Rough figures, taken from calculations and perturbed at random.

Next is Pd_i migration in La2O3 (lanthana) (P-3m1, hexagonal, q=0), where approximate DFT-HSE06 puts the 2D migration barrier in the (0 0 1) plane at 0.2 eV.
For Zn_i migration in Ge (germanium) (q=0) (remark: At the lowest form or the saddle a carrier is only weakly bound, and spreads over much of the supercell), approximate DFT-r2SCAN gives the 3D migration barrier as about 0.58 eV.
Note on the magnesium–vacancy pair moving on the nickel sublattice in NiSi (nickel monosilicide) (Pnma, orthorhombic) (remark: 2 of the search's elastic bands or relaxations gave no result, which could hide a lower path): barrier to migration in the [0 1 0] direction with approximate DFT-r2SCAN is about 2.05 eV.
Based on approximate DFT-r2SCAN, the 2D migration barrier in the (0 0 1) plane for the fluorine–vacancy pair moving on the nitrogen sublattice in GaN (gallium(III) nitride) (q=+3) (remark: The guest and the vacancy have formal charges of one sign, so they may repel, and be kept together only by the definition) is estimated at about 4.06 eV.
Here the 3D migration barrier for interstitial vanadium diffusion in InP (indium(III) phosphide) (q=+2, unpaired electrons: 3) is given by approximate DFT-r2SCAN as about 1.0 eV.
Approximate DFT-HSE06 2D migration barrier in the (0 0 1) plane for the calcium–vacancy pair moving on the aluminum sublattice in AlN (aluminum nitride) (q=-4) (remark: The guest and the vacancy have formal charges of one sign, so they may repel, and be kept together only by the definition): about 2.5 eV.
If approximate DFT-HSE06 is used for the indium–vacancy pair moving on the scandium sublattice in Sc2O3 (scandia) (Ia-3, bixbyite, q=-3), the resulting 3D migration barrier is 2.4 eV.
Here the 3D migration barrier for Mg_i migration in BN (boron nitride) (F-43m, zinc-blende, q=+2) is given by approximate DFT-HSE06 as 1.0 eV.
In the case of Si migration by the interstitial mechanism in Ga2O3 (C2/m, β-phase, charge +4) (remark: In r2SCAN a form with the displaced host atom further from the guest, or the host further rearranged, lies up to 0.2 eV below the lowest compact form), the barrier to migration in the [0 0 1] direction from approximate DFT-HSE06 is about 1.28 eV.
The approximate DFT-r2SCAN prediction for the 3D migration barrier of Sb_i migration in C (carbon) (Fd-3m, diamond-cubic, q=+1, unpaired electrons: 2) (remark: The final single points moved r2SCAN's barrier by +0.16 eV, so it depends on the k-points, or on which electronic state a run finds; If the spin changes on the way, to 0 unpaired electrons, the barrier in r2SCAN could be as low as 5.20 eV; If the spin changes on the way, to 0 unpaired electrons, the barrier in HSE06 could be as low as 5.27 eV) is 6.0 eV.
The 3D migration barrier for Pd_i migration in C (carbon) (Fd-3m, diamond-cubic, q=0), according to approximate DFT-HSE06, is about 3.70 eV.
The approximate DFT-r2SCAN functional places the 3D migration barrier for the cadmium–vacancy pair moving on the zinc sublattice in ZnSe (zinc(II) selenide) (q=-2) at 1.38 eV.
We consider the lithium–vacancy pair moving on the cadmium sublattice in CdTe (cadmium telluride) (q=-3) (remark: The guest and the vacancy have formal charges of one sign, so they may repel, and be kept together only by the definition), for which the approximate DFT-HSE06 3D migration barrier is 1.0 eV.
With the approximate DFT-HSE06 functional, the barrier to migration in the [0 0 1] direction for P_i migration in GeO2 (germania) (P4_2/mnm, rutile, q=+5) (remark: r2SCAN's barrier changed by +0.40 eV from the smaller supercell to the larger, so it may not be converged in the cell's size) works out to about 1.41 eV.
Modelling He_i migration in MoS2 (molybdenum disulphide) (P6_3/mmc, bulk 2H, q=0) with approximate DFT-HSE06, one finds that the 2D migration barrier in the (0 0 1) plane is 0.67 eV.
Q: What is the approximate DFT-r2SCAN barrier to migration in the [0 0 1] direction for As_i migration in SiO2 (silicon dioxide) (P3_221, α-quartz, q=+1, unpaired electrons: 2) (remark: The lowest form's or the saddle's largest moves, in the smaller cell and then in HSE06, add up to over 0.8 Å, so HSE06's value is less sure)? A: 0.2 eV.
